Surrogate-model predictions

When the complex formed by a vanadium interstitial and a copper interstitial in cubic BN is calculated with ML-estimated HSE06, the binding energy (positive if they attract) (Cu_i(0) + vanadium_i(0) → Cu_i–vanadium_i(0)) is 2.43 eV.
We ran estimated HSE06 on the complex formed by a hydrogen interstitial and substitutional scandium on the aluminum site (H_i–Sc_Al) in alpha-Al2O3 and found that its binding energy (positive if they attract) (Sc_Al(0) + H_i(-1) → Sc_Al–H_i(-1)) is 0.81 eV.
We ran surrogate HSE06 on the complex formed by substitutional zirconium on the gallium site and substitutional zirconium on the gallium site (ZrGa–ZrGa) in hexagonal GaN and found that its binding energy (positive if they attract) (Zr_Ga(+1) + Zr_Ga(+1) → Zr_Ga–Zr_Ga(+2)) is -0.39 eV.
We ran ML-estimated HSE06 on Pt on Si's site next to a vacancy of Ge in zinc-blende SiGe (F-43m) (an ordered alloy) and found that its binding energy (positive if they attract) (Pt_Si(-1) + v_Ge(-1) → Pt_Si–v_Ge(-2)) is 2.32 eV.
We ran ML-predicted HSE06 on the complex formed by an iron interstitial and substitutional scandium on the gallium site (Fe_i–Sc_Ga) in beta-Ga2O3 and found that its binding energy (positive if they attract) (Sc_Ga(0) + Fe_i(0) → Sc_Ga–Fe_i(0)) is 0.17 eV.
We ran ML-HSE06 on the complex formed by substitutional nitrogen on the oxygen site and substitutional carbon on the indium site (NO–CIn) in bixbyite In2O3 and found that its binding energy (positive if they attract) (C_In(+1) + N_O(+3) → C_In–N_O(+4)) is 2.02 eV.
When the complex formed by a nickel interstitial and substitutional zirconium on the hafnium site (Ni_i–Zr_Hf) in ferroelectric orthorhombic HfO2 is calculated with ML-predicted HSE06, the binding energy (positive if they attract) (Zr_Hf(0) + Ni_i(-2) → Zr_Hf–Ni_i(-2)) is 0.34 eV.
We ran surrogate HSE06 on the complex formed by substitutional zinc on the gallium site and substitutional cadmium on the gallium site (ZnGa–CdGa) in zinc-blende GaAs and found that its binding energy (positive if they attract) (Cd_Ga(-1) + Zn_Ga(-1) → Cd_Ga–Zn_Ga(-2)) is -0.3 eV.